Learned estimates of DFT results for possibly hypothetical materials (not calculations):

Calculations on the (010) Al2 Ge1 O5 surface [No. 63] (from the bulk band edges) with ML-r2SCAN yield an ionization potential of 8.72 eV.
With ML-r2SCAN, we obtain for amorphous Ge33Si28Sb15Te24 (remark: a learned potential made the glass) a static dielectric constant of 22.4.
With ML-r2SCAN, we obtain for a-Al2O3-SiO2-Sc2O3 (molar ratio 67.2:27.6:5.2) (remark: a learned potential made the glass) a predicted gap with tail states of 4.29 eV.
Calculations on a single Al ↔ Th site swap in Al1 C1 Th1 [No. 63] (charge: 0) with ML-r2SCAN+rVV10 yield an energy to exchange two nearby atoms of 4.18 eV.
With ML-HSE06 + SOC, we obtain for In0.1875Ga0.8125N/Cd0.0625Zn0.9375O on GaN(0001) (remark: this method failed a lab check) a hole barrier from the first layer into the second of 0.07 eV.
Calculations on the (116) O4 Sc1 V1 surface [No. 141] (from the bulk band edges) with ML-HSE06 yield an ionization potential of 8.90 eV.
With ML-r2SCAN+rVV10, we obtain for Ca (111) on a PrBr3 (10-10) substrate (remark: this method failed a lab check) a work of separation of 0.56 J/m².
Calculations on a-Se83Si12Ge5 with ML-r2SCAN+D3 (remark: a learned potential made the glass) yield a predicted gap without tail states of 1.81 eV.